Crystal & Symmetry & Case & Theory & Remark & Result \\
\hline
ZnGa3ON3 & P1 & S replacing N (SN) & ML-r²SCAN with HSE06 band edges & further charges may be stable & transition level above valence band (+1/0) 2.62 eV \\
ScCo4Au & F-43m & - & ML-r2SCAN & - & bulk modulus 162 GPa \\
GaAs0.625Sb0.375/Zn0.625Cd0.375S heterojunction grown on InP(001) & - & - & ML-HSE06+SOC & this method failed a lab check & hole barrier from the first layer into the second 1.56 eV \\
amorphous Sr84Ge10Mg6 oxide & - & - & ML-r²SCAN+rVV10 & a learned potential made the glass & formation energy -2.85 eV/atom \\